# Approximate values from a learned model for real and hypothetical materials

With ML-r²SCAN+rVV10, we obtain for Hf(0001) on NiGe(111) (MnP structure) (remark: this method failed a lab check) an interfacial cleavage energy of 3.81 J/m².

Calculations on a TiAl(101)/LaPO4(010) (monazite structure) stack with ML-r²SCAN+rVV10 (remark: this method failed a lab check) yield an interfacial cleavage energy of 0.81 J/m².

With ML-r²SCAN+rVV10, we obtain for a Bi(0001)/N-terminated Ta2N(−12−11) (ε-Fe2N structure) stack (remark: this method failed a lab check) an interfacial cleavage energy of 1.25 J/m².

Calculations on a Li(110)/Al-terminated AlB2(0001) (aluminium diboride structure) stack with ML-r²SCAN+rVV10 (remark: this method failed a lab check) yield an interfacial cleavage energy of 2.21 J/m².

Calculations on a Mg(0001)/LiTaO3(10−10) (lithium niobate structure) stack with ML-r²SCAN+rVV10 (remark: this method failed a lab check) yield an interfacial cleavage energy of 0.85 J/m².

Calculations on CoAl(110) on SrO(001) (rock salt structure) with ML-r²SCAN+rVV10 (remark: this method failed a lab check) yield an interfacial cleavage energy of 0.88 J/m².

Calculations on a Cu3Au(111)/CeO2(111) (fluorite structure) stack with ML-r²SCAN+rVV10 (remark: this method failed a lab check) yield an interfacial cleavage energy of 1.13 J/m².

With ML-r²SCAN+rVV10, we obtain for a Ca(001)/TaSi2(0001) (C40 structure) stack (remark: this method failed a lab check) an interfacial cleavage energy of 1.89 J/m².

With ML-r²SCAN+rVV10, we obtain for a W(110)/N-terminated TaN(11−21) (ε-TaN structure) stack (remark: this method failed a lab check) an interfacial cleavage energy of 4.01 J/m².

With ML-r²SCAN+rVV10, we obtain for a Pt(001)/YAlO3(010) (orthorhombic perovskite structure) stack (remark: this method failed a lab check) an interfacial cleavage energy of 2.03 J/m².

Calculations on TiN(001) on ZrO2(111) (baddeleyite structure) with ML-r²SCAN+rVV10 (remark: this method failed a lab check) yield an interfacial cleavage energy of 1.09 J/m².

Calculations on Sc(0001) on NiSi2(111) (fluorite structure) with ML-r²SCAN+rVV10 (remark: this method failed a lab check) yield an interfacial cleavage energy of 3.62 J/m².

With ML-r²SCAN+rVV10, we obtain for a Co(0001)/VN(001) (rock salt structure) stack (remark: this method failed a lab check) an interfacial cleavage energy of 2.43 J/m².

With ML-r²SCAN+rVV10, we obtain for a Mo(110)/Nb2C(01−12) (anti-CdI2 structure) stack (remark: this method failed a lab check) an interfacial cleavage energy of 4.09 J/m².

With ML-r²SCAN+rVV10, we obtain for Pd(001) on Hf-ended HfB2(0001) (aluminium diboride structure) (remark: this method failed a lab check) an interfacial cleavage energy of 5.77 J/m².

With ML-r²SCAN+rVV10, we obtain for Bi(0001) on B-ended TiB2(0001) (aluminium diboride structure) (remark: this method failed a lab check) an interfacial cleavage energy of 1.45 J/m².

Calculations on a Bi(0001)/SrO(001) (rock salt structure) stack with ML-r²SCAN+rVV10 (remark: this method failed a lab check) yield an interfacial cleavage energy of 0.36 J/m².

Calculations on a Ni(001)/B-terminated ScB2(11−21) (aluminium diboride structure) stack with ML-r²SCAN+rVV10 (remark: this method failed a lab check) yield an interfacial cleavage energy of 4.89 J/m².

With ML-r²SCAN+rVV10, we obtain for a Cd(0001)/PdCoO2(01−11) (delafossite structure) stack (remark: this method failed a lab check) an interfacial cleavage energy of 1.65 J/m².

With ML-r²SCAN+rVV10, we obtain for a Ru(0001)/W2B(101) (CuAl2 structure) stack (remark: this method failed a lab check) an interfacial cleavage energy of 5.51 J/m².

Calculations on a Cr(110)/Ga2O3(0001) (corundum structure) stack with ML-r²SCAN+rVV10 (remark: this method failed a lab check) yield an interfacial cleavage energy of 1.77 J/m².

Calculations on a Ni(001)/InTaO4(010) (wolframite structure) stack with ML-r²SCAN+rVV10 (remark: this method failed a lab check) yield an interfacial cleavage energy of 1.84 J/m².

Calculations on Cu3Au(111) on TiN(001) (rock salt structure) with ML-r²SCAN+rVV10 (remark: this method failed a lab check) yield an interfacial cleavage energy of 1.81 J/m².

Calculations on a Ta(110)/LaAlO3(10−10) (rhombohedral perovskite structure) stack with ML-r²SCAN+rVV10 (remark: this method failed a lab check) yield an interfacial cleavage energy of 1.84 J/m².